formula  symmetry  theory  minimum plasma frequency [eV]
Ir4RuNb5  P4/mmm, No. 123  ML-r²SCAN  6.1
Ca8MgSbRu2  P1  ML-r²SCAN  1.5
Al7Ga2Hf3  Cmmm, No. 65  ML-r²SCAN  3.2
RhCoSrAs2  I-4m2, No. 119  ML-r²SCAN  2.7
OsTiP  P-62m, No. 189  ML-r²SCAN  2.2
CaSb2Ga4  C2/c, No. 15  ML-r²SCAN  1.2
Pt4RuNi5  P4/mmm, No. 123  ML-r²SCAN  3.9
Ca3Pt3Al8  C2/m  ML-r²SCAN  2.4
AlCo8Ir2Ru16  Cm  ML-r²SCAN  2.3
Pt4La3As4  Immm, No. 71  ML-r²SCAN  1.8
Ag3MnTi4  P4/mmm, No. 123  ML-r²SCAN  2.5
Rh8CaSr3  R3m, No. 160  ML-r²SCAN  4.1
Sr8Ca4In6Sn10Ge5  P2/m  ML-r²SCAN  0.9
Sc5As4S  Immm, No. 71  ML-r²SCAN+rVV10  3.2
Co5Fe3  Cmmm, No. 65  ML-r²SCAN  7.0
Pd4Nb5P4  I4/m, No. 87  ML-r²SCAN  2.5